Rough figures, taken from calculations and perturbed at random

| crystal | symmetry | system | theory | remark | result |
|---|---|---|---|---|---|
| SiGe, ordered as zinc blende (the real alloy is random) | - | V_Ge vacancy paired with a H_i interstitial | approximate HSE06 | v_Ge–H_i(0) can rearrange into a lower defect; v_Ge–H_i(-1) can rearrange into a lower defect | position of the 0/-1 level above the VBM 0.51 eV |
| bixbyite Y2O3 | - | vacancy on the O sublattice directly beside the Zr-on-Y substitution | approximate HSE06 | at or just beyond a band edge in HSE06 | location of ε(-2/-3) above the valence band edge 5.85 eV |
| B1 MgO | - | Al_Mg-Sc_Mg complex | approximate HSE06 | - | (+2/+1) level measured from the valence band maximum 5.34 eV |
| θ-Al2O3 | - | Hf on Al's site | approximate HSE06 | - | +1/0 ionization level above the VBM 5.46 eV |
| monoclinic HfO2 | - | In on the Hf sublattice with substitutional S on the O site as its nearest neighbour | approximate HSE06 | In_Hf–S_O(+5) can rearrange into a lower defect; In_Hf–S_O(+5) may not be converged; a level of In_Hf–S_O may be missing | ε(+5/+3) referenced to the valence band edge 1.02 eV |
| beta-Ga2O3 | C2/m | Mg on Ga's site | approximate HSE06 | - | +1/0 ionization level above the VBM 0.14 eV |
| cubic Sc2O3 | - | nearest-neighbor pair of a missing O atom and Zr on the Sc site | approximate HSE06 | - | 0/-1 level relative to the VBM 5.23 eV |
| α-quartz SiO2 | P3221 | Sn on Si's site next to interstitial Na | approximate HSE06 | - | E(+1/0) − E_VBM 4.79 eV |
| hexagonal La2O3 | - | complex of substitutional F on the O sublattice and N in place of one O atom | approximate HSE06 | F_O–N_O(+2) has rearranged away from the named sites; the host may rearrange around F_O–N_O(+2); F_O–N_O(+1) is lower with its parts further apart | ε(+2/+1) above the valence band maximum 1.41 eV |
| 4H-SiC | - | F substituting for C in the first coordination shell of P substituting for Si | approximate HSE06 | - | ε(+3/+2) above the valence band maximum 0.52 eV |
| beta-Si3N4 | - | Al at a site normally held by Si and the Mg_Si substitutional defect side by side | approximate HSE06 | - | transition level above valence band (-2/-3) 3.08 eV |
| silicon | - | S at a Si site | approximate HSE06 | - | thermodynamic +1/0 level above the valence band 0.35 eV |
| wurtzite AlN | P63mc | C on N's site next to Zr on Al's site | approximate HSE06 | - | (+1/0) level measured from the valence band maximum 1.42 eV |
| zinc-blende ZnSe | - | single Zn vacancy directly beside the Zn monovacancy | approximate HSE06 | v_Zn–v_Zn(0) can rearrange into a lower defect; the host may rearrange around v_Zn–v_Zn(0); v_Zn–v_Zn can rearrange into a lower defect | ε(0/-2) referenced to the valence band edge 0.66 eV |
| HfZrO4 | Pc | 1NN complex of interstitial H with a vacant Zr site, an ordered alloy | approximate HSE06 | the host may rearrange around v_Zr–H_i(+1); the host may rearrange around v_Zr–H_i(0) | E(+1/0) − E_VBM 1.35 eV |
| bixbyite In2O3 | - | Si occupying one In site and the Ti_In substitutional defect side by side | approximate HSE06 | - | transition level above valence band (+3/+2) 0.19 eV |